Values estimated by a neural network for materials that may not exist (not first-principles results)

[ML-HSE] Si0.85La0.15O1.4N0.35 glass (remark: a learned potential made the glass): predicted E_g including tail states = 4.69 eV